Properties predicted by machine learning (not simulated directly)

MgIn₈Al₆SiP₁₆ (P4̄, #81) was studied in ML-DFT-HSE06, where its predicted VBM–CBM gap equals 2.26 eV.
Within ML-HSE06 with spin-orbit coupling, Cs3SmSb2 (P-43m) (remark: 4f levels left out) is found to have a predicted VBM–CBM gap of 1.46 eV.
C₄H₂Cl₂N₄O₃ (P2₁/c, #14) was studied in ML-DD-RSH-CAM with spin-orbit coupling, where its predicted VBM–CBM gap equals 5.34 eV.
Within ML-DD-r2SCANH, Rb₂H₇P₃O₉ (P1̄, #2) is found to have a predicted VBM–CBM gap of 10.71 eV.
Within ML-DFT-HSE06, CsLiCeSe₃ (P1̄, #2) is found to have a predicted VBM–CBM gap of 1.96 eV.
Within ML-DFT-HSE06, Ti₃S₄ (P1, #1) is found to have a predicted VBM–CBM gap of 0.21 eV.
Within ML-DFT-HSE06, Na2MgThO4 (P2/m) is found to have a predicted VBM–CBM gap of 5.11 eV.
MgInGaS₄ (P4₁22, #91) was studied in ML-DFT-HSE06, where its predicted VBM–CBM gap equals 2.22 eV.
Within ML-DFT-HSE06, CuGa₃P₄ (Amm2, #38) is found to have a predicted VBM–CBM gap of 0.00 eV.
La₂AlSe₅ (Cm, #8) was studied in ML-DFT-HSE06, where its predicted VBM–CBM gap equals 0.84 eV.
Mg₂Ga₂Te₂Se₃ (P3̄m1, #164) was studied in ML-DFT-HSE06, where its predicted VBM–CBM gap equals 1.75 eV.
Within ML-DFT-HSE06, Zr₂TaW₂C₃ (I4/mmm, #139) is found to have a predicted VBM–CBM gap of 0.00 eV.
ThSn₂O₆ (C2/m, #12) was studied in ML-DFT-HSE06, where its predicted VBM–CBM gap equals 4.61 eV.
Within ML-DD-RSH-CAM with spin-orbit coupling, ZnBeTi₂N₄ (I4̄, #82) is found to have a predicted VBM–CBM gap of 3.53 eV.
ZnFe₂O(TaO₄)₂ (P1̄, #2) was studied in ML-DFT-HSE06, where its predicted VBM–CBM gap equals 3.70 eV.
Ni₂P₃O₁₀ (P2₁/m, #11) was studied in ML-evGW0, where its predicted VBM–CBM gap equals 1.33 eV.